Estimated by a model fitted to DFT

Q: What does ML-predicted HSE06 give for the (Al_Si–Li_Si) defect complex in alpha-quartz SiO2?
A: The complex binding energy (> 0 is attractive) for Fermi level at the conduction band minimum is -2.41 eV.

Task: estimate the ML-HSE06 result for Be on Si's site next to P on Si's site in 3C-SiC (space group F-43m) (remark: shallow levels aren't counted).
Answer: charge-state transition level (0/-1) referenced to the VBM 0.82 eV